1. (100) CsC6O3NH4 surface [P21/c], from the bulk band edges: ML-r2SCAN CBM depth below vacuum 2.99 eV
2. C12H9Br2ClO2S [P-1]: ML-HSE06 estimated direct gap E_g^dir 4.34 eV
3. ZrNaKCl6 [P-31c]: ML-r²SCAN+rVV10 shifted to the HSE06 gap RI at 589 nm (polarization ⊥ c) 1.74
4. Cu4LuY5 [P4/mmm]: ML-r2SCAN formation energy per atom including spin-orbit coupling -0.20 eV atom⁻¹
5. TlNa6Rb2Ge6Br21 [R3m]: ML-r²SCAN with spin–orbit coupling r2SCAN+SOC band gap 1.87 eV
6. Ca3Ni2Ga9 [Immm]: ML-r2SCAN volume-normalized absorption cross section of a small nanosphere in water (400–700 nm) 13.9 μm²/μm³
7. Mg2CuCa2P3 [P63/mmc], neutral missing P atom (v_P), μ_P at the P-rich limit: ML-r2SCAN change in total magnetization 0.94 μB
8. Sr2MgCu2 [Immm]: ML-r2SCAN transverse acoustic velocity 1.98 km/s
9. BaP4O11 [P21/c]: ML-r2SCAN bandgap pressure coefficient α_P 71 meV/GPa
10. Cs10Bi8Cu4S19 [R3m]: ML-r²SCAN shifted to the HSE06 gap energy at which direct absorption first reaches 10 per micrometre 2.62 eV
11. ScGd3Se4 [Cmmm]: ML-r²SCAN+rVV10 daylight transmission at 10 nm thickness 69.4 %
12. Zn3Cu2Sr2 [C2/m]: ML-r2SCAN elastic stiffness constant C13 29 GPa
13. Ta2NiRuSn2 [I-42d]: ML-r²SCAN shifted to the HSE06 gap refractive index extrapolated to infinite wavelength 4.55
14. LaNb2O6Br [C2/m]: ML-r2SCAN estimated change in the smallest direct energy gap per unit volumetric strain -1.71 eV
15. SnS2 [Ibam], (010) surface: ML-r²SCAN+rVV10 half the trace of the surface stress tensor (tensile positive) 0.02 N/m
16. CoFeCr4Se8 [C2/m]: ML-r2SCAN average elastic wave velocity v_m 2.91 km/s